Properties predicted by machine learning for possibly hypothetical materials (not simulated directly).

We ran ML-HSE06 with spin–orbit coupling on the Al0.375Ga0.625Sb–AlSb heterointerface (substrate: InAs0.5Sb0.5(001)) (remark: this method failed a lab check) and found that its valence band step from AlSb to Al0.375Ga0.625Sb is 0.32 eV.